Neural-network predictions for materials that may not exist:

Within ML-r2SCAN+rVV10, MoCl3OF (No. 200) (at 300 K) is found to have an ω at 50% κ_ph accumulation of 36 cm^-1.
LiRb2PO4 (No. 33) (at 300 K) was studied in ML-DFT-r2SCAN, where its ω at 50% κ_ph accumulation equals 39 cm^-1.
Cd3Ga4Ag4HgSe12 (No. 2) (at 300 K) was studied in ML-r2SCAN+rVV10, where its ω at 50% κ_ph accumulation equals 21 cm^-1.
Cs2La2USe6 (No. 12) (at 300 K) was studied in ML-r2SCAN+rVV10, where its ω at 50% κ_ph accumulation equals 30 cm^-1.